Surrogate-model predictions for materials that may not exist:

We ran ML-r²SCAN on SrAuSn4 (Cmcm) and found that its reflectance at 633 nm is 68.5 %.
When Y8Pd3Se3SN (P-6) is calculated with ML-r²SCAN, the reflectance at 633 nm is 34.1 %.
When Sr8Np2Pt (Immm) is calculated with ML-r²SCAN, the reflectance at 633 nm is 55.9 %.
We ran ML-r²SCAN on Ac2Au5Ag5 (Pmmm) and found that its reflectance at 633 nm is 67.2 %.
When Hf4GaC2In (P-6m2) is calculated with ML-r²SCAN, the reflectance at 633 nm is 50.7 %.
We ran ML-r²SCAN on Pa8HfS17 (C2/m) and found that its reflectance at 633 nm is 23.2 %.
When Ba2Ca6Sc3Zn7In (P3m1) is calculated with ML-r²SCAN, the reflectance at 633 nm is 56.9 %.
When BaZn2Y2 (P4/nmm) is calculated with ML-r²SCAN, the reflectance at 633 nm is 52.4 %.
When Sr2CoZn3Sn4 (P-4m2) is calculated with ML-r²SCAN, the reflectance at 633 nm is 54.2 %.
When Al3InSb2 (Cmcm) is calculated with ML-r²SCAN, the reflectance at 633 nm is 66.7 %.
We ran ML-r²SCAN on SnSe (Fm-3m) and found that its reflectance at 633 nm is 62.0 %.
We ran ML-r²SCAN on Zr4TaPdRuAu4 (P321) and found that its reflectance at 633 nm is 53.6 %.